## P213 PtAl(100) on Fm-3m ScN(100)
ML-r2SCAN+rVV10 with HSE06 band edges results
remark: this method failed a lab check
Schottky barrier Φ_n: 0.0 eV

## Ni(111)–monolayer TiS3 interface
ML-r2SCAN+rVV10 results
work of adhesion W_adh for rigid separation: 2.3 J m-2

## LiNb3O8 (Cmcm), Cl_{O} center
ML-r2SCAN with HSE06 band edges results
remark: further charges may be stable
(+/0) donor level above the valence band: 3.8 eV

## Si–B–Pb–O glass (30.1 at.% Si, 2.7 at.% B, 1.4 at.% Pb and 65.8 at.% O)
ML-r2SCAN+rVV10 results
remark: a learned potential made the glass
modulus of elasticity in tension: 57 GPa